At the ML-r2SCAN level, CoNi₅Pt₆SbSc₄ (space group I-4m2) shows an E_form of -0.75 eV per atom.
According to ML-r2SCAN+rVV10, the (0001) surface of Cd₃Cl₈Mg (space group R-3m) has an ionization potential (IP) of 8.15 eV.
According to ML-r2SCAN, NiPd₆Zn (space group P4/mmm) has an E_form of -0.15 eV per atom.
According to ML-r2SCAN, CsGeRu₂Sc₃ (space group P4/nmm) has a shear modulus of 21.3 GPa.
According to ML-r2SCAN, Ca₃HfO₂S₄Zr₂ (space group P-3m1) has a bulk modulus B of 114 GPa.
According to ML-r2SCAN, Ca₄Cl₆O (space group P6₃mc) has a static k value of 9.4.
At the ML-r2SCAN+rVV10 level, a neutral copper vacancy (V_Cu) in CuPS₃ (space group C2/m) (Cu-rich) shows a ΔEf of 0.81 eV.
According to ML-RPBE, the (1 0 0) surface of RbSe₈Ti₅ (space group C2/m) has a RPBE ΔE_ads(*N) of 0.14 eV.
According to ML-r2SCAN, AuCaS₃Sc (space group Cmcm) has a hole mass of 0.76 m₀.
At the ML-r2SCAN level, ZnInScSe4 (space group I-4) shows a static k value of 9.8.
At the ML-G0W0 with spin-orbit coupling level, Mg3GeSb2I4 (space group R-3m) shows an estimated energy band gap of 1.18 eV.
According to ML-r2SCAN, Mg₂Se₂TeZn (space group Cmc2₁) has a high-frequency dielectric constant ε∞ of 5.13.
According to ML-DD-RSH-CAM, Li on Zn's site in ZnBeTe2 (space group Pmn21) (remark: further charges may be stable) has a (1-/0) defect level above the top of the valence band of 0.03 eV.
At the ML-r2SCAN level, the (3 2 1) surface of Ag₄Ga₃Ni₈Sn (space group Pm-3m) shows a surface energy per unit area of 1.42 J/m2.
At the ML-r2SCAN+rVV10 level, Br₉Rb₃Sb₂ (space group P-3c1) shows a shear modulus of 6.8 GPa.
According to ML-HSE06, amorphous Al60Si30La10 oxide (remark: a learned potential made the glass) has an estimated bandgap with tail states of 5.51 eV.